ML-DFT (r2SCAN) predicts that As1 Ca1 S1 Y1 (R3m, No. 160) has a bulk modulus B0 of 66 GPa.